Estimates, from a fitted model

Columns: ML-estimated enthalpy of formation from the elements [eV/atom]; ML-estimated Young modulus [GPa]; ML-estimated melting temperature [K]
EuIn3 is -0.49, 63, 1167
SiH4 is 0.03, 7.5, 104
K4BeZn2Cl10 (potassium beryllium zinc chloride) is -1.9, 22.2, 703
Li2Be3H8 (lithium beryllium hydride) is -0.19, 66, 652
Ge9Br3O [R32] is -0.37, 31.7, 668
BaBr2(H2S)2 is -1.0, 20.4, 544
AlBrO is -2.5, 66, 1148
intermetallic Pd5Bi3 is -0.30, 69, 1063
Cu2TeI2O3 is -0.68, 38.8, 812
Cd0.03Pb0.97S (cadmium lead sulfide) is -0.51, 72, 1330
KIBr2 is -1.1, 11.2, 495
EuC (europium carbide) is -0.28, 68, 1572
Li2TiBr6 (lithium titanium bromide) is -1.5, 22.1, 622
intermetallic ZrInNi4 is -0.42, 192, 1593
tetragonal Ni2FeGeSe4 [I-42m, no. 121] is -0.36, 69, 984
BiO0.16Se0.84I is -0.43, 31.3, 784